Machine-learning estimates, not calculations

Compound; Space group; System; Functional; Remark; Result
4H-SiC; -; defect pair of substitutional nitrogen on the carbon site and substitutional zinc on the silicon site (N_C–Zn_Si); estimated hybrid DFT (HSE06); shallow levels aren't counted; transition level above valence band (0/-1) 0.53 eV
HfO2; Pca21; Mn migration by the vacancy mechanism, polar orthorhombic, on Hf's site, paired with a vacancy of Hf, charge -3; estimated DFT (r2SCAN); -; migration barrier 2.66 eV